Machine-learning estimates for materials that may not exist (not simulated directly):

We ran ML-r2SCAN+rVV10 with HSE06 band edges on monolayer MoTe2 on ZrTe2 (remark: this method failed a lab check) and found that its electron barrier is 1.17 eV.
When Au3Si on amorphous HfO2 is calculated with ML-DFT (r2SCAN) (remark: a learned potential made the glass; this method failed a lab check), the effective work function is 4.25 eV.
We ran ML-DFT (r2SCAN) on Ga2AsSb(110) with a Hf5Ge3 overlayer and found that its interface energy is 0.53 J/m².
When a film of Co(0001) on B-terminated ZrB2(0001) (aluminium diboride structure) is calculated with ML-r2SCAN+rVV10 (remark: this method failed a lab check), the work of separation is 5.15 J/m².
We ran ML-DFT (r2SCAN) on Co2 Rh1 Se4 (Imma) and found that its predicted band gap is 0.00 eV.
We ran ML-r2SCAN and r2SCAN+rVV10 on As2 Mg1 Sr2 (Cmc21) and found that its electronic permittivity is 7.41.
When melt-quenched amorphous In2O3-SiO2-WO3 (35.1 mol% In2O3 and 28.4 mol% WO3, balance SiO2) is calculated with ML-r2SCAN with HSE06's shift (remark: a learned potential made the glass; this method failed a lab check), the predicted Tauc gap is 4.00 eV.
We ran ML-DFT (r2SCAN) on Ru3 S2 Sn2 (I4/mmm) and found that its bulk modulus is 94 GPa.